Estimates, from a fitted model

For each compound: ML-estimated band gap [eV]; ML-estimated highest optical phonon frequency [cm-1]
HfS1.89Te0.11: 1.4 336
CsInS4Si: 3.5 563
CaCd2N2: 1.2 421
Cs2ReI6: 1.5 189
NaSmSe2: 2.9 179
CsZrWO6: 3.6 987
KVSr0.1Cd0.9O4: 3.2 879
Rb3Nd6Ag9Rh2Se18: 1.3 226
Ca2YGaTe5: 1.1 242
KLi(NH2)2: 3.8 2972
In0.6Al0.4Sb: 0.9 318
Ca0.9Sr0.1FeSeO: 1.8 577
Cs2MgGe2.34Sn0.66Se8 (P212121): 2.0 362
K3Ta2As0.8Sb0.2S11: 2.2 500
In2B(AsSe4)3 (P63/m): 1.8 572
Pt3S4: 0.9 372
ordered K0.75Li2.25PO4: 7.5 1125
Cd0.23Ca0.77S: 3.6 275
NaFeRh4O8: 1.3 675
NaGeB6: 2.2 1019
Tb0.92Gd0.08FS: 2.8 374
Ca2CuIrO6: 0.41 681
FeO3Sb (C2/c): 2.0 707
Ti0.2Ru0.8Se2 (Pa-3): 0.53 311